## TlZnBe3F9 (P-6c2)
ML-DFT (r2SCAN) results
highest polar longitudinal frequency: 963 cm-1

## Ag3Cu3P2S8 (P1)
ML-hybrid DFT (HSE06) results
reflectance below the gap: 0.187

## yttrium cobalt magnesium arsenide (Y2Co4MgAs3) (P-4m2)
ML-DFT (r2SCAN) results
resistivity times mean free path along best axis: 22.8 ×10⁻¹⁶ Ω m²

## PbNiIn4Al4F30 (P-1)
ML-r2SCAN+rVV10 results
net magnetic moment: 0.002 μB/atom

## BaScMgBi2 (Pmm2)
ML-r2SCAN+rVV10 results
volume: 32.7 Å³/atom

## Sc3Ga3Fe2Ni6Pt5 (Pbam)
ML-DFT (r2SCAN) results
least unscreened plasma energy over polarisations: 2.10 eV

## K5NaTe2Se (P4/mmm)
ML-r2SCAN+rVV10 results
electron mass (along c): 0.33 m_e

## intermetallic Sr6In14Ni3Rh (Amm2)
ML-DFT (r2SCAN) results
reflectance (550 nm): 58.1 %

## Nb2Pd3Se8 (Pbam), Te on Se's site, in the growth that favours it most
ML-r2SCAN with HSE06 band edges results
remark: further charges may be stable
formation energy with Fermi level at valence band top (charge -1): 1.67 eV

## magnesium copper palladium oxide (Mg3Cu8Pd4O9) (Pm)
ML-r2SCAN+rVV10 results
elastic constant (C33): 210 GPa

## V3AsO8 (P-42_1m)
ML-r2SCAN+U results
magnetisation: 0.007 T

## Sc2TiGa2Cu2Pd13 (P4/mmm)
ML-DFT (r2SCAN) results
resistivity times mean free path along best axis: 17.2 ×10⁻¹⁶ Ω m²